Estimated by a model fitted to DFT

estimated r2SCAN+rVV10 predicts that cubic NaF(100) covered by tetragonal TiAlN2(001) [rock salt (100)] (remark: this method failed a lab check: work of separation) has a work of separation (WoS) of 0.64 J/m².
estimated r2SCAN+rVV10 gives fcc Pb(111) covered by hexagonal VP(10-10) a work of separation (WoS) of 1.17 J/m².
estimated r2SCAN+rVV10 predicts that tetragonal PtS(001) covered by orthorhombic FeAl6(111) (remark: this method failed a lab check: work of separation) has a work of separation (WoS) of 2.11 J/m².
estimated r2SCAN+rVV10 gives rhombohedral Y2C(0001) covered by rock-salt PaN(111) a work of separation (WoS) of 2.92 J/m².
estimated r2SCAN+rVV10 predicts that Al(001) on RhSi(110) (FeSi structure) (remark: this method has passed no lab check, and failed one on pairs that react) has an interfacial cleavage energy of 2.27 J/m².
estimated r2SCAN+rVV10 predicts that antiperovskite Ti3InN(100) covered by rhombohedral Ti8C5(01-12) has a work of separation (WoS) of 4.69 J/m².
estimated r2SCAN+rVV10 gives a film of W(110) on SnO2(110) (remark: this method failed a lab check: a work of adhesion's change between two substrates) an interfacial cleavage energy of 2.48 J/m².
estimated r2SCAN+rVV10 predicts that tetragonal Bi2O2Se(112) covered by trigonal Ho2O2Se(0001) has a work of separation (WoS) of 0.66 J/m².
estimated r2SCAN+rVV10 gives cubic GaSb(111)A covered by rhombohedral Sb(0001) (remark: this method failed a lab check: work of separation) a work of separation (WoS) of 0.57 J/m².
estimated r2SCAN+rVV10 gives a film of Sn(100) on Al-ended AlB2(0001) (remark: this method has passed no lab check, and failed one on pairs that react) an interfacial cleavage energy of 1.23 J/m².
estimated r2SCAN+rVV10 predicts that cubic Laves phase ZrW2(100) covered by B20 PdGa(100) has a work of separation (WoS) of 3.77 J/m².
estimated r2SCAN+rVV10 predicts that a film of NiAl(110) on brookite-structured TiO2(001) (remark: this method failed a lab check: a work of adhesion's change between two substrates) has an interfacial cleavage energy of 1.29 J/m².
estimated r2SCAN+rVV10 gives a film of Tl(0001) on ScN(001) (remark: this method failed its lab check) an interfacial cleavage energy of 0.67 J/m².
estimated r2SCAN+rVV10 gives rhombohedral BaSnF6(10-10) covered by rock-salt KF(100) a work of separation (WoS) of 0.36 J/m².
estimated r2SCAN+rVV10 predicts that chalcopyrite CaGeN2(110) covered by tetragonal Tb2O2Te(101) has a work of separation (WoS) of 1.39 J/m².
estimated r2SCAN+rVV10 gives cubic LiZn(100) covered by cubic MgAg(100) a work of separation (WoS) of 1.8 J/m².
estimated r2SCAN+rVV10 gives orthorhombic ScGe2(010) covered by L12 ScRh3(100) a work of separation (WoS) of 5.14 J/m².
estimated r2SCAN+rVV10 gives a film of Cr(110) on CoSi2(110) (remark: this method has passed no lab check, and failed one on pairs that react) an interfacial cleavage energy of 4.07 J/m².
estimated r2SCAN+rVV10 predicts that orthorhombic BaTiO3(100) covered by CsCl-type PrCd(111) (remark: this method failed a lab check: work of separation) has a work of separation (WoS) of 2.33 J/m².
estimated r2SCAN+rVV10 gives C40 NbGe2(0001) covered by cubic LiZn(110) a work of separation (WoS) of 2.31 J/m².
estimated r2SCAN+rVV10 predicts that Os(0001) on TeO2(101) (paratellurite structure) (remark: this method failed a lab check: a work of adhesion's change between two substrates) has an interfacial cleavage energy of 1.13 J/m².
estimated r2SCAN+rVV10 predicts that F-43m BeTe(110) on Fm-3m LaP(100) has a work of separation (WoS) of 0.48 J/m².
estimated r2SCAN+rVV10 gives Fd-3m SrPd2(111) on Pm-3m PrCd(110) a work of separation (WoS) of 1.85 J/m².
estimated r2SCAN+rVV10 gives perovskite LaRhO3(110) covered by cubic BaMoO3(111) (remark: this method failed a lab check: work of separation) a work of separation (WoS) of 3.97 J/m².